Estimated by a model fitted to DFT

| formula | case | theory | remark | result |
|---|---|---|---|---|
| monoclinic HfO2 | nearest-neighbor Be_Hf–La_Hf pair | ML-estimated HSE06 | shallow levels aren't counted | transition level above valence band (+2/+1) 0.16 eV |
| A-La2O3 | nearest-neighbor Mo_La–Ti_La pair | ML-HSE06 | shallow levels aren't counted | transition level above valence band (-1/-2) 4.5 eV |